Estimates for ideal, clean interfaces

{"compound": "Be(0001) on B-ended Ta2B(001) (CuAl2 structure)", "method": "estimated r2SCAN+rVV10", "remark": "this method has passed no lab check, and failed one on pairs that react", "ideal work of separation [J m-2]": 3.86}
{"compound": "Im-3m W(100) on I-42m V3S(110)", "method": "estimated r2SCAN+rVV10", "ideal work of separation [J m-2]": 6.01}
{"compound": "Mn2Au(103) on top of In(101)", "method": "estimated r2SCAN+rVV10", "ideal work of separation [J m-2]": 1.89}
{"compound": "Zr5Al3C(10-10) on top of VN(100)", "method": "estimated r2SCAN+rVV10", "ideal work of separation [J m-2]": 2.91}
{"compound": "CoGa(110) on top of BaB2Se6(001)", "method": "estimated r2SCAN+rVV10", "remark": "this method failed a lab check: work of separation", "ideal work of separation [J m-2]": 0.91}
{"compound": "VRh3(100) on top of cubic La(100)", "method": "estimated r2SCAN+rVV10", "ideal work of separation [J m-2]": 3.84}
{"compound": "R-3m Ba3As2O8(0001) on P-3m1 MgCl2(0001)", "method": "estimated r2SCAN+rVV10", "ideal work of separation [J m-2]": 0.23}
{"compound": "Nb5N6(0001) on top of Os(10-11)", "method": "estimated r2SCAN+rVV10", "ideal work of separation [J m-2]": 3.06}
{"compound": "R-3m PtCoO2(0001) on C2/c Cu6Sn5(100)", "method": "estimated r2SCAN+rVV10", "ideal work of separation [J m-2]": 4.2}
{"compound": "SrO(100) on top of LiI(110)", "method": "estimated r2SCAN+rVV10", "ideal work of separation [J m-2]": 0.43}
{"compound": "Cd(0001) bonded to anatase-type TiO2(001)", "method": "estimated r2SCAN+rVV10", "remark": "this method failed a lab check: a work of adhesion's change between two substrates", "ideal work of separation [J m-2]": 0.53}
{"compound": "Ca(111) on top of Mo(110)", "method": "estimated r2SCAN+rVV10", "ideal work of separation [J m-2]": 2.38}
{"compound": "Ir(111) on NaTaO3(001) (orthorhombic perovskite structure)", "method": "estimated r2SCAN+rVV10", "remark": "this method failed a lab check: a work of adhesion's change between two substrates", "ideal work of separation [J m-2]": 1.03}
{"compound": "Pt2Si(100) on top of Sr4As2O(001)", "method": "estimated r2SCAN+rVV10", "remark": "this method failed a lab check: work of separation", "ideal work of separation [J m-2]": 1.46}
{"compound": "ZrRu(110) on top of TaRu(110)", "method": "estimated r2SCAN+rVV10", "ideal work of separation [J m-2]": 4.74}
{"compound": "TiN(001) bonded to SrMoO3(110)", "method": "estimated r2SCAN+rVV10", "remark": "this method has passed no lab check, and failed one on pairs that react", "ideal work of separation [J m-2]": 1.3}
{"compound": "Ag2SeO4(011) on top of Zn2SnO4(010) [spinel (110)]", "method": "estimated r2SCAN+rVV10", "ideal work of separation [J m-2]": 1.25}
{"compound": "Ti2Se(100) on top of Ge(111)", "method": "estimated r2SCAN+rVV10", "remark": "this method failed a lab check: work of separation", "ideal work of separation [J m-2]": 2.19}
{"compound": "ScPt(110) on top of AlSb(110)", "method": "estimated r2SCAN+rVV10", "remark": "this method failed a lab check: work of separation", "ideal work of separation [J m-2]": 1.47}
{"compound": "LaZn5(0001) on top of Cr3C(010)", "method": "estimated r2SCAN+rVV10", "ideal work of separation [J m-2]": 4.37}
{"compound": "YMg(110) on top of MgS(100)", "method": "estimated r2SCAN+rVV10", "remark": "this method failed a lab check: work of separation", "ideal work of separation [J m-2]": 1.02}
{"compound": "SrZnF4(112) on top of ThSe2(001)", "method": "estimated r2SCAN+rVV10", "ideal work of separation [J m-2]": 1.24}
{"compound": "LaPd3(111) on top of Ba2TiSi2O8(110)", "method": "estimated r2SCAN+rVV10", "remark": "this method failed a lab check: work of separation", "ideal work of separation [J m-2]": 1.72}
{"compound": "Ti3AlN(100) on top of SrNbO3(010)", "method": "estimated r2SCAN+rVV10", "ideal work of separation [J m-2]": 3.8}
{"compound": "Mg(10-11) on top of Er(0001)", "method": "estimated r2SCAN+rVV10", "ideal work of separation [J m-2]": 1.95}
{"compound": "P6/mmm HfB2(10-11) on Pm-3m TmIn3(110)", "method": "estimated r2SCAN+rVV10", "ideal work of separation [J m-2]": 2.46}
{"compound": "TlAlF4(001) on top of SiO2(001) (P41212)", "method": "estimated r2SCAN+rVV10", "ideal work of separation [J m-2]": 0.89}
{"compound": "Cd(10-10) on top of InGaN2(100) [wurtzite (11-20)]", "method": "estimated r2SCAN+rVV10", "remark": "this method failed a lab check: work of separation", "ideal work of separation [J m-2]": 1.61}
{"compound": "LiPd(10-11) on top of ZnO(10-10)", "method": "estimated r2SCAN+rVV10", "remark": "this method failed a lab check: work of separation", "ideal work of separation [J m-2]": 1.79}
{"compound": "tetragonal MoO2(101) on top of Ta5B6(010)", "method": "estimated r2SCAN+rVV10", "ideal work of separation [J m-2]": 3}
{"compound": "C2/m Nb2Se(001) on P42/mnm IrO2(101)", "method": "estimated r2SCAN+rVV10", "ideal work of separation [J m-2]": 2.32}
{"compound": "SrPd5(0001) on top of Mg4Nb2O9(0001)", "method": "estimated r2SCAN+rVV10", "remark": "this method failed a lab check: work of separation", "ideal work of separation [J m-2]": 1.26}